Machine-learning estimates, not calculations

* ZrO2 (P21/c), Al migration by the vacancy mechanism, monoclinic, on Zr's site, paired with a vacancy of Zr, charge -5: ML-estimated r²SCAN migration barrier 2.2 eV
* monoclinic HfO2 (P21/c), vacancy of Hf next to interstitial Co: estimated HSE binding energy (positive if they attract) (v_Hf(-4) + Co_i(0) → v_Hf–Co_i(-4)) 1.8 eV
* 4H-silicon carbide, complex formed by chlorine in an interstitial position and oxygen in an interstitial position: ML-HSE binding energy (positive if they attract) (Fermi level at mid-gap) 1.21 eV
* wurtzite aluminum nitride, complex formed by a phosphorus dopant on an aluminum site and a tin dopant on an aluminum site: surrogate HSE binding energy (positive if they attract) (between neutral defects) 1.02 eV
* c-silicon, complex formed by a substitutional platinum atom and potassium in an interstitial position: ML-predicted HSE (remark: shallow levels aren't counted) transition level below conduction band (0/-1) 0.19 eV
* θ-alumina (C2/m, no. 12), cobalt hopping between interstitial positions, +3 charge state: estimated HSE migration barrier 1.45 eV
* α-quartz SiO2 (P3221), Sn on Si's site next to interstitial Fe: ML-predicted HSE binding energy (positive if they attract) (Sn_Si(0) + Fe_i(+2) → Sn_Si–Fe_i(+2)) 0.35 eV